Estimated by a model fitted to DFT

| Formula | Symmetry | Case | Functional | Migration barrier [eV] |
|---|---|---|---|---|
| YF₃ | Pnma | antimony interstitial migration, orthorhombic, 1- charge state | estimated DFT (r2SCAN) | 0.68 |
| ZrO2 | P21/c | W migration by the interstitial mechanism, monoclinic, charge 0 | ML-hybrid DFT (HSE06) | 2.82 |